Estimates, from a fitted model

For each compound: ML-estimated isotropic shear modulus [GPa]; ML-estimated bulk modulus [GPa]; ML-estimated melting point [kelvin]; ML-estimated volume per atom [Å³]
AlN0.7Sb0.3 = 64 125 1784 14.42
Cu1.83Ni0.17O = 13.0 118 1451 12.53
CeNbGa3 = 54 98 1580 19.56
InCl3 = 7.8 13.4 681 26.5
Ta6Fe13GeO30 = 56 162 1738 11.21
AlNi0.59Cu0.41 [Pm-3m, No. 221] = 68 139 1565 12.55
Ti2BN [P6_3/mmc, No. 194] = 171 244 2722 10.18
Al2Co3Si3 = 91 172 1562 12.81
CuIrF6 = 14.4 31.8 698 12.46
Na1.16Al0.98Si0.84Ga0.014 = 17.9 35.4 950 22.7
TaCr2AsO8 = 99 162 1903 10.80
Zn0.87Mn0.13Au2 = 31.9 133 1031 16.19
Sn6As6Pd4 = 35.6 87 872 21.0
Eu0.2Tm0.8O0.96 = 79 138 2515 14.59
CsHoBr4 = 7.1 13.7 1043 37.0
ZnScGaS4 = 32.0 74 1438 20.4
KLaI3Br = 7.0 14.5 834 40.8
Fe2AlC = 96 180 1675 10.54
Al2EuNi9 = 70 150 1559 12.84
Mn0.2Fe0.8B4 = 176 248 1884 7.34
Yb3Mn3Co2Ni6P10 = 74 134 1486 13.39
NiB2Mo1.96W0.04 [Immm, No. 71] = 185 311 2269 10.25
Ba0.92Ni4Sb2.49Sn9.51 = 40.1 84 1041 22.6
VCl5 = 5.7 9.5 319 26.2